Crystal & Space group & Functional & Remark & Result \\
\hline
junction between InAs and In$_{0.625}$Ga$_{0.375}$As$_{0.4375}$Sb$_{0.5625}$ (substrate: InP(001)) & - & ML-HSE06 with spin–orbit coupling & this method failed a lab check & valence band step from the second layer to the first layer -0.54 eV \\
CrSrF$_6$ & R$\bar{3}$, no. 148 & ML-HSE06 & - & high-frequency dielectric constant ε$_∞$ 2.23 \\
Ag$_8$Pt & I4/mmm, no. 139 & ML-r²SCAN & - & mean linear CTE at 300 K 17.8 ppm/K \\
MoAgAsS & P63mc & ML-r²SCAN & - & modulus of rigidity 39.7 GPa \\